Neither calculated nor measured, every value below is a machine-learned model's estimate of what the named method would find. Some random noise has been added.

Entry for one Co atom in an interstitial position at the junction of Ca5Ge3 and Si(110) (remark: an idealized interface): ML-predicted r2SCAN bulk-to-interface transfer energy (dopant energy at the best interface site minus that in the semiconductor) = -2.4 eV.
When a single C interstitial immediately neighbouring Te at a site normally held by O in La2O3 is treated with ML-predicted HSE06, the pair binding energy (neutral charge states, negative if unbound) is 0.47 eV.
Turning to Al3Sc(111) deposited over 1.0e15 Si atoms per square centimetre on anti-CdI2-type Ta2C(01-11) (remark: this method has passed no lab check, and failed one on pairs that react), the ML-predicted r2SCAN+rVV10 relaxed work of separation (impurity left on the energetically preferred surface) amounts to 1.92 J/m².
System: a single Mg atom replacing Si at the Si(001) face beneath a layer of YIr (remark: an idealized interface); functional: ML-predicted r2SCAN; dopant segregation energy (positive if the dopant prefers the semiconductor interior to every interface site): -2.92 eV.
For reference, the ML-predicted r2SCAN+rVV10 relaxed interfacial work of separation for Tl(0001) in contact with aluminium diboride-type MgB2(10-11) across an interface containing P at an areal density of 3.7 nm^-2 (remark: this method has passed no lab check, and failed one on pairs that react) is 1.0 J/m².
The ML-predicted r2SCAN+rVV10 interfacial work of separation (both surfaces relaxed, impurity retained by the one that binds it more strongly) for the Cu(111)/X1 oxyorthosilicate-type La2SiO5(100) junction incorporating a sheet density of 1.2e15 H atoms per cm² (remark: this method failed a lab check: a work of adhesion's change between two substrates) is 0.7 J/m2.
Estimated interfacial work of separation (both surfaces relaxed, impurity retained by the one that binds it more strongly) for the Mo(110)/Mo2C(101) (ζ-Fe2N structure) boundary decorated with P at an areal density of 3.5 nm^-2 (remark: not checked against measurements) (ML-predicted r2SCAN): 3.2 J/m².
We report the ML-predicted HSE06 complex binding energy (sum of the two neutral formation energies minus that of the neutral pair) for one Pt atom in an interstitial position directly beside interstitial W in SiGe (F-43m) as 1.4 eV.
ML-predicted r2SCAN puts the best-site segregation energy (interface minus semiconductor interior) for substitutional In on the Ge site at the interface between ErSi and Ge(110) (remark: an idealized interface) at -0.59 eV.
The short answer is that the ML-predicted r2SCAN work of separation (relaxed, with the impurity staying on whichever surface gives the lower energy) for AgMg(110) in contact with W2B(101) (CuAl2 structure) across an interface containing 4.1 atoms/nm² of S (remark: not checked against measurements) is 1.40 J/m2.
